These notes report only estimates from a machine-learned model of what the named methods would give, not calculations or measurements. Some random noise has been added.

Within the ML-estimated HSE06 hybrid DFT approximation, the cluster binding energy (isolated neutral vacancy and dopants minus the neutral cluster) for a vacant site bordered by two As and one Sb in substitutional positions in Si takes the value 4.93 eV.
We report the ML-estimated HSE06 hybrid DFT neutral-interstitial binding energy for diamond cubic Si (Fd-3m) containing interstitial Ta attached to a monovacancy with two C substituted in its first shell as 4.0 eV.
The E_b (neutral defects, energy cost of separating the pair) for In on Si's site next to Re on Si's site in diamond cubic Si (Fd-3m), according to ML-estimated HSE06 hybrid DFT, is 0.32 eV.
Applied to an extra Nb atom between lattice sites bound to a single Te4V defect in diamond-cubic germanium (Fd-3m, cubic) (remark: all defects neutral), ML-estimated HSE06 hybrid DFT gives the binding energy of the added interstitial as 0.90 eV.
Estimated Eb (isolated defects minus complex) for neutral defects for a rhenium substitutional on silicon neighboring a tungsten substitutional on silicon (Re_Si–W_Si) in zinc-blende GeSi (F-43m, an ordered alloy) (ML-estimated HSE06 hybrid DFT): 0.9 eV.
For one Cu atom in an interstitial position bound to the dopant-decorated vacancy Se2V in diamond cubic Si (Fd-3m), the incremental binding energy (separate cluster and interstitial minus the combined complex, all neutral) expected from ML-estimated HSE06 hybrid DFT is 2.58 eV.
Entry for a Na_Si-Ga_Ge pair in zinc-blende SiGe (No. 216, ordered alloy): ML-estimated HSE06 hybrid DFT binding energy Eb for neutral defects (isolated defects minus complex) = about 1.07 eV.
